# A fitted model's guesses (not simulated directly)

Compound & Space group & Functional & Result \\
\hline
AlGaMgSSe$_{3}$ & P1 & ML-r2SCAN+rVV10 shifted to the HSE06 gap & Abbe value 16 \\
FeO$_{6}$Sc$_{2}$Y & R3 & ML-r2SCAN+U and HSE06 & band strength A of the most intense IR absorption 2750 km/mol \\
Al$_{2}$HfMn$_{2}$Ru$_{2}$Zr & Amm2 & ML-DFT (r2SCAN) & modulus of hydrostatic compression 141 GPa \\
MnO$_{6}$SnV & P312 & ML-r2SCAN+U shifted to the HSE06 gap & direct optical absorption coefficient α at λ = 589 nm 6 per μm \\